{"formula": "I41/amd In2S3(001) on Pm-3m SrTiO3(100)", "xc": "ML-r2SCAN+rVV10 with HSE06 band edges", "valence band offset of In₂S₃ with respect to SrTiO₃ [eV]": 1.01}
{"formula": "F4̄3m AlP(110)/I4mm Pb₂ZrTiO₆(110) [perovskite (100)] stack", "xc": "ML-r2SCAN+rVV10 with HSE06 band edges", "valence band offset of AlP with respect to Pb₂ZrTiO₆ [eV]": 1.70}
{"formula": "Fm3̄m HgF₂(100)/F4̄3m ZnS(100) stack", "xc": "ML-r2SCAN+rVV10 with HSE06 band edges", "valence band offset of HgF₂ with respect to ZnS [eV]": -1.44}
{"formula": "F4̄3m GaP(100)/R3̄m AgInO₂(112̄0) stack", "xc": "ML-r2SCAN+rVV10 with HSE06 band edges", "valence band offset of GaP with respect to AgInO₂ [eV]": 1.02}
{"formula": "R3̄c FeBO₃(0001)/F4̄3m GaAs(111)B stack, fit 2", "xc": "ML-r2SCAN+rVV10 with HSE06 band edges", "valence band offset of FeBO₃ with respect to GaAs [eV]": -2.75}
{"formula": "P2₁/c NdCuS₂(001)/P6₃/mmc SrCuAs(101̄2) stack, fit 2", "xc": "ML-r2SCAN+rVV10 with HSE06 band edges", "remark": "4f levels left out", "valence band offset of NdCuS₂ with respect to SrCuAs [eV]": -1.56}
{"formula": "P63/m AcBr3(11-20) on F-43m BeS(110)", "xc": "ML-r2SCAN+rVV10 with HSE06 band edges", "valence band offset of AcBr₃ with respect to BeS [eV]": -0.86}
{"formula": "P6₃/mmc K₃P(0001)/Fm3̄m SrS(100) stack", "xc": "ML-r2SCAN+rVV10 with HSE06 band edges", "valence band offset of K₃P with respect to SrS [eV]": 2.33}
{"formula": "P2₁/c La₂SiO₅(101̄)/Fm3̄m KI(110) stack", "xc": "ML-r2SCAN+rVV10 with HSE06 band edges", "valence band offset of La₂SiO₅ with respect to KI [eV]": -0.88}
{"formula": "Fm3̄m NaI(100)/F4̄3m ZnS(100) stack", "xc": "ML-r2SCAN+rVV10 with HSE06 band edges", "valence band offset of NaI with respect to ZnS [eV]": -0.49}
{"formula": "R3m InGaZnO₄(112̄0)/Fm3̄m PbSe(110) stack", "xc": "ML-r2SCAN+rVV10 with HSE06 band edges", "valence band offset of InGaZnO₄ with respect to PbSe [eV]": -2.44}
{"formula": "P6₃/mmc BN(0001)/Pca2₁ ZrO₂(110) stack", "xc": "ML-r2SCAN+rVV10 with HSE06 band edges", "valence band offset of BN with respect to ZrO₂ [eV]": 0.43}